TaAgF₆ in #132, (102) facet, from the bulk band edges; ML-r2SCAN; E_vac − E_VBM 7.9 eV
CdZr on an a-HfO₂ substrate, interfacial oxygen 7 nm⁻²; ML-r2SCAN (remark: a learned potential made the glass); unrelaxed interfacial separation energy per unit area 3.6 J/m²